NbSeTe$_2$ (P$\bar{1}$, #2) / ML-r²SCAN+rVV10 / bulk modulus B: 36.0 GPa
interface between CuPd (110) and corundum-type Al$_2$O$_3$ (11$\bar{2}$0) / ML-r²SCAN+rVV10 (remark: this method failed a lab check) / ideal work of separation: 1.31 J/m^2
YScSi (P4/nmm, #129), Sc–Si antisite pair, charge: 0 / ML-r²SCAN / energy required to interchange two atoms on nearby lattice sites: 3.37 eV
La$_2$Mg$_2$AlIn$_4$Ag (Cmmm, #65) / ML-r²SCAN / plasma energy: 3.54 eV